Estimated by a model fitted to DFT

HfO₂ (Pca2₁), V(O)-Naᵢ pair by ML-estimated DFT-HSE06 (remark: shallow levels aren't counted) -> transition level above valence band (+3/+1) 3.5 eV